Predictions of a model fitted to DFT (not calculations).

We ran ML-DFT-r2SCAN on Bi<sub>8</sub>Ca<sub>3</sub>CoMn<sub>4</sub> (C2/m, monoclinic) and found that its least unscreened plasma energy over polarisations is 1.67 eV.